Surrogate-model predictions

Q: What does estimated r²SCAN+rVV10 give for Nb (110) on a Fe2P-structured Pd2Si (10−11) substrate (remark: this method has passed no lab check, and failed one on pairs that react)?
A: The interfacial work of separation is 3.5 J/m^2.

Q: What does estimated r²SCAN+rVV10 give for Au (001) on a TiAl-ended antiperovskite-structured Ti3AlN (001) substrate (remark: this method has passed no lab check, and failed one on pairs that react)?
A: The interfacial work of separation is 3.2 J/m^2.

Task: estimate the estimated r²SCAN+rVV10 result for P63/mmc Zr2InN (0001) deposited on Im-3m Nb (110).
Answer: interfacial work of separation 4 J/m^2

Q: What does estimated r²SCAN+rVV10 give for Cmcm ScGe (010) deposited on Cmcm TlI (111) (remark: this method failed a lab check: work of separation)?
A: The interfacial work of separation is 0.6 J/m^2.

Task: estimate the estimated r²SCAN+rVV10 result for Pm-3m PdCu3 (110) deposited on Pm-3m HfRu (110).
Answer: interfacial work of separation 4.1 J/m^2

Q: What does estimated r²SCAN+rVV10 give for Im-3m Nb (110) deposited on I-42d CuInS2 (101) (remark: this method failed a lab check: work of separation)?
A: The interfacial work of separation is 2.9 J/m^2.

Task: estimate the estimated r²SCAN+rVV10 result for Fm-3m Ni (111) deposited on P63/mmc Pm (0001).
Answer: interfacial work of separation 3.6 J/m^2

Q: What does estimated r²SCAN+rVV10 give for Cd(0001) on S-ended Ti2SC(0001) (211 MAX structure) (remark: this method has passed no lab check, and failed one on pairs that react)?
A: The interfacial work of separation is 1.2 J/m^2.

Task: estimate the estimated r²SCAN+rVV10 result for Fm-3m LiI (110) deposited on R-3m RbLuSe2 (10-14).
Answer: interfacial work of separation 0.5 J/m^2

Task: estimate the estimated r²SCAN+rVV10 result for P6/mmm ZrB2 (0001) deposited on P42/mnm MgF2 (101) (remark: this method failed a lab check: work of separation).
Answer: interfacial work of separation 1.3 J/m^2

Q: What does estimated r²SCAN+rVV10 give for C2/c YNbO4 (010) deposited on R-3m Bi2Te3 (0001)?
A: The interfacial work of separation is 0.3 J/m^2.

Q: What does estimated r²SCAN+rVV10 give for I4/mcm Fe2B (001) deposited on P2/c ScNbO4 (110) (remark: this method failed a lab check: work of separation)?
A: The interfacial work of separation is 1.4 J/m^2.